These notes report only estimates from a machine-learned model of what the named methods would give, not calculations or measurements. Some random noise has been added.

In this work, the binding energy (positive if they attract) (between neutral defects) for the H$_\text{i}$-Ru$_\text{i}$ complex in zinc-blende ZnSe at the surrogate HSE06 level is 1.9 eV.
With exchange and correlation described by surrogate HSE06, the total binding energy for the vacancy-centred B2SnV cluster in germanium (remark: all defects neutral) is 0.8 eV.
The surrogate r2SCAN+rVV10 result for the relaxed separation work (lower of the values for leaving the impurity on the film or on the substrate) of Sn(100) in contact with TaN(001) (rock salt structure) across an interface containing 7.3e14 F atoms per square centimetre (remark: this method has passed no lab check, and failed one on pairs that react) is about 0.59 J/m^2.
The surrogate HSE06 functional places the binding energy (positive if they attract) (between neutral defects) for Si on O's site next to Sn on Al's site in theta-Al2O3 (C2/m) at about 3.11 eV.
In the case of In(101) in contact with YAlO3(100) (orthorhombic perovskite structure) across an interface containing 1/3 ML of N (remark: not checked against measurements), the relaxed work of separation (impurity left on the energetically preferred surface) from surrogate r²SCAN is 1.0 J/m^2.
Going by surrogate HSE06, the binding energy (positive if they attract) (between neutral defects) for a nearest-neighbor Hfᵢ–Co(Si) pair in Si-I should be 2.1 eV.
With the surrogate HSE06 functional, the incremental interstitial binding energy for the complex formed when an extra Co atom between lattice sites joins the Al2V complex in diamond-cubic Ge (Fd-3m) (remark: all defects neutral) works out to 3.0 eV.
Surrogate HSE06 | the chromium-bismuth pair (Cr_Al–Bi_As) in AlAs (aluminium arsenide) | Eb for neutral pair from neutral constituents (isolated defects minus complex) | about 0.8 eV
Our surrogate HSE06 estimate of the binding energy (positive if they attract) (between neutral defects) for the N interstitial complexed with a substitutional Sb atom (N<sub>i</sub>–Sb<sub>Ge</sub>) in Ge is 1.06 eV.
